Ni2HgSiS4 (space group P42); ML-r²SCAN+rVV10; incompressibility: 57 GPa
Cu2S4W (space group I-42m, No. 121), Sc-on-Cu substitution (ScCu); ML-DD-RSH-CAM (remark: further charges may be stable); E(+1/0) - E_VBM: 1.9 eV
HfO3Zn (space group Pnma, No. 62), neutral O vacancy (VO), oxygen-rich environment; ML-r2SCAN; formation energy: 5.6 eV
S7Ti24V (space group I222, No. 23); ML-r²SCAN+rVV10, from the Fermi surface; ⟨ħω_p⟩: 1.5 eV
Ag3O4Sb (space group P2/c, No. 13), O self-interstitial (O_i), Δμ at the growth limit of lowest defect ΔHf; ML-r²SCAN with HSE06 band edges (remark: further charges may be stable); E_form (EF at midgap): 2.1 eV
O9Sr5Ti2 (space group P321, No. 150); ML-r2SCAN; conduction-band effective mass: 4 m0
Y3Ir2 (space group R-3), (10-11) surface; ML-r2SCAN; DFT-r2SCAN adsorption energy of atomic oxygen: -2.9 eV
ZrS2 monolayer in contact with Y(0001); ML-r²SCAN+rVV10 with HSE06 band edges (remark: this method failed a lab check); Ec − EF at the interface: 0.4 eV
FO16Te4Y3 (space group P-1, No. 2), F vacancy (VF); ML-HSE06 (remark: further charges may be stable); E(+1/0) - E_VBM: 3.5 eV
C2SnTi6Zn (space group Pm-3m, No. 221); ML-PBEsol; shear modulus G: 98 GPa
Pm-3m KZnF3(110) on I-42d CuAlSe2(110); ML-r²SCAN+rVV10 with HSE06 band edges; ΔEv (KZnF3 relative to CuAlSe2): -4.0 eV
Fm-3m Co2MnSi(110)/P-6m2 InSe(0001); ML-r²SCAN+rVV10 (remark: this method failed a lab check); ideal work of separation: 0.8 J/m2
I-42m Cu2ZnGeSe4(101) on Fm-3m Pt(111); ML-r²SCAN+rVV10 (remark: this method failed a lab check); ideal work of separation: 2.1 J/m2
AlZn6InAs6 (space group P42/nmc); ML-r²SCAN+rVV10; conduction-band effective mass: 0.13 m0
Mo14VZr (space group Cmmm, No. 65), (010) surface plane; ML-RPBE; RPBE adsorption energy of C: 1.0 eV
As2Ca3 (space group Ia-3, No. 206); ML-r2SCAN; Tr(κL)/3 of the isotopically pure material at 300 K (BTE, r2SCAN functional): 4 W/(m K)
Cd(0001) on TiC(001) (rock salt structure); ML-r²SCAN+rVV10 (remark: this method failed a lab check); ideal work of separation: 1.2 J/m2
Y3Au4Ga4 (space group Immm), Y migration by the interstitial mechanism, path: the easiest; ML-r²SCAN on a learned potential's paths; activation energy for migration: 0.9 eV
amorphous Sr37In27B18Sn18 oxide; ML-r²SCAN+rVV10 (remark: a learned potential made the glass); Young's modulus E: 72 GPa
AgIn2SbSe2 (space group I-4m2, No. 119), (112) surface plane; ML-r2SCAN; ionisation energy: 5.1 eV
Co3Sb2Y (space group Pmmn, No. 59); ML-r2SCAN; shear modulus G: 46 GPa
Cd3Cr8MgO16 (space group P-4m2, No. 115), (110) surface plane; ML-r2SCAN; surface energy γ: 1.6 J/m2
NaRaP3O9·3H2O (space group P-1, No. 2); ML-evGW0; predicted band gap: 9.6 eV
CaS2Zn (space group Pna21, No. 33), (010) surface plane; ML-r2SCAN; ionisation energy: 5.5 eV
β-AlLuO3/β-(AlxGa1−x)2O3 (x = 0.25) heterojunction on β-Al1.5Ga0.5O3(010); an ML model of a dielectric-dependent hybrid + spin-orbit coupling (remark: this method failed a lab check); ΔEv (β-AlLuO3 relative to β-Al0.5Ga1.5O3): 0.3 eV
Se6Ta3Tm (space group P6322, No. 182), (10-10) surface plane; ML-RPBE; RPBE adsorption energy of O: -2.1 eV
Cr3K4P8RhS28 (space group C2, No. 5); ML-r2SCAN; ΔHf: -0.7 eV per atom
Sr4GeN4 (space group P-1), (011) surface, from the bulk band edges; ML-HSE06; ionisation energy: 2.4 eV
KSe2 (space group R-3m, No. 166); ML-r2SCAN; effective mass of a hole (m*h): 1.5 m0
C12H14AgN3Te3S (space group Pc, No. 7); ML-r²SCAN+rVV10; shear modulus G: 5 GPa
BaF6Ni2Ru (space group C2, No. 5); ML-r²SCAN+rVV10; shear modulus G: 20 GPa
AuS2Ta14 (space group R-3, No. 148), (11-23) surface plane; ML-r2SCAN; work function: 3.9 eV